Values estimated by a neural network for known or invented materials (not simulated directly).

BaGdAgTe2S (space group Cmcm) by ML-r2SCAN+rVV10 -> distance to the next conduction band of its spin 0.25 eV
RhSeBr (space group C2/m) by ML-r2SCAN+rVV10 -> distance to the next valence band 0.292 eV
monoclinic CuEu2F14Hg2Sr (space group C2/c) by ML-r2SCAN shifted to the HSE06 gap -> efficiency of an ideal solar cell 0.5 μm thick by direct absorption 0.3 %
orthorhombic Co5In6 (space group Immm) by ML-r2SCAN -> largest spin moment within a sphere 1.57 μB